Estimates, from a fitted model

compound | ML-estimated bulk modulus B [gigapascals]
Cr2Fe3B4 is 250
Yb3Sb5Se12 is 41
niobium hemicarbide is 240
RbAlF5·2H2O is 26
Na3RhF6 is 44
Eu5Cd2Ir5O is 100
ZrCoGe is 160
Eu2Zr2Mn2Si2O13 is 140
TbVS4 is 61
Ag0.95Cu0.05Cl is 42
Ta0.84W0.16 (space group Im-3m) is 210
GeAu (space group Fm-3m) is 100
MgCo3Sb is 130
LiYNi2N2 is 130
C2MgO6Rb2 is 50
Co2WSO8 is 78